# Machine-learning estimates for known or invented materials

Crystal; Space group; System; Method; Remark; Result
hexagonal In12O19Sr; P63/mmc; O vacancy migration, ion charge: -2, path: the easiest; ML-r2SCAN on a learned potential's paths; -; migration barrier E_m 0.88 eV
Ir(001) on HfGeO4(001) (scheelite structure); -; -; ML-r2SCAN+rVV10 with HSE06 band edges; -; n-type Schottky barrier 2.46 eV
VTc (100)/KNbO3 (100) contact, fit 2; -; -; ML-r2SCAN+rVV10 with HSE06 band edges; this method failed a lab check; n-type Schottky barrier -0.03 eV
TiAl (101) on top of scheelite-type LiYF4 (101); -; -; ML-r2SCAN+rVV10 with HSE06 band edges; -; n-type Schottky barrier 3.34 eV
InSbO4; P21/c; Mg on In's site, in the growth that favours it most; ML-r2SCAN with HSE06 band edges; further charges may be stable; formation energy for E_F in the middle of the band gap 1.43 eV
Ge0.5625Si0.4375/Si0.4375Ge0.46875Sn0.09375 on Si(110); -; -; ML-HSE06 with spin–orbit coupling; this method failed a lab check; conduction band lineup (Si0.4375Ge0.46875Sn0.09375 measured from Si0.4375Ge0.5625) -0.22 eV
trigonal SbSe2Ta9; P-3c1; (10-11) surface; ML-r²SCAN; -; E_vac − E_F 3.85 eV
Ca2SiO4 (100) on HfSe3 (001); -; -; ML-r2SCAN+rVV10; this method failed a lab check; separation work 0.33 J m-2
InP (100) on As2Te3 (100); -; -; ML-r2SCAN+rVV10; this method failed a lab check; separation work 0.46 J m-2
film of Sn0.8Ta0.2O2.1 on GaSb; -; -; ML-r2SCAN with hybrid band edges; "a learned potential made the glass; this method failed a lab check"; conduction band discontinuity (barrier for electrons) -0.33 eV
β-In0.25Al0.75GaO3/β-Al0.75In0.5Ga0.75O3 on β-Al0.75In0.25GaO3(−201); -; -; an ML model of a dielectric-dependent hybrid with spin–orbit coupling; this method failed a lab check; valence band lineup (β-Al0.75In0.25GaO3 measured from β-Al0.75In0.5Ga0.75O3) -0.26 eV
triclinic As5Ge2Li4; P-1; -; ML-r2SCAN+rVV10; -; effective mass of a hole (m*_h) 0.64 mₑ